## (110)-oriented intermetallic Ba3Cu4Sn4 surface [Pm]
ML-r²SCAN results
specific surface energy: 0.64 J/m2

## SmPtB4 [Cmmm], (131) surface
ML-r²SCAN results
specific surface energy: 1.67 J/m2

## (101)-oriented Zr2HfGeO8 surface [I-42m]
ML-r²SCAN results
specific surface energy: 1.61 J/m2

## lead bismuth fluoride (Pb2BiF5) [I4/mcm], (001) face
ML-r²SCAN+rVV10 results
specific surface energy: 0.38 J/m2

## BaHf(AsO4)2 [C2/m], (201) surface
ML-r²SCAN results
specific surface energy: 0.68 J/m2

## neodymium cobalt gallium hydride (NdCoGaH) [P4/nmm], (103) face
ML-r²SCAN results
specific surface energy: 1.23 J/m2

## (01-11)-oriented V2CTe2 surface [P-3m1]
ML-r²SCAN+rVV10 results
specific surface energy: 0.34 J/m2

## cesium cadmium lutetium selenide (CsCd2LuSe4) [P3121], (0001) face
ML-r²SCAN results
specific surface energy: 0.32 J/m2